hexagonal zirconium (P6_3/mmc), dilute solid solution of palladium
functional: ML-r²SCAN
E_sol relative to the pure solute element: -0.5 eV

Sn3Nb gate on a-SiO2
functional: ML-r²SCAN
remark: a learned potential made the glass; this method failed a lab check
eWF: 4.2 eV

PaMnSi (C2/m)
functional: ML-r²SCAN
bulk modulus: 108 GPa

amorphous ZrO2–TeO2 (61 mol% ZrO2, 39 mol% TeO2)
functional: ML-r²SCAN+rVV10
remark: a learned potential made the glass
energy of formation: -2.6 eV per atom